TiInGa4Sn2Pt2Au2 (space group P-1) by ML-BEEF-vdW => predicted band gap 0.00 eV
Zn2V2O7 (space group C2/c), Al substitutional on Zn (Al_Zn) by ML-r2SCAN with HSE06 band edges (remark: further charges may be stable) => transition level ε(0/+) measured from the VBM 3.12 eV
Mn6Cr5Fe9Si12Ge8(100) surface (space group P2_1) by ML-r²SCAN => surface energy γ 1.56 J m⁻²
a-HfO2/crystalline Mo3ZrN4 interface, interfacial oxygen 4.5 nm⁻² by ML-r²SCAN (remark: a learned potential made the glass) => unrelaxed interfacial separation energy per unit area 4.16 J m⁻²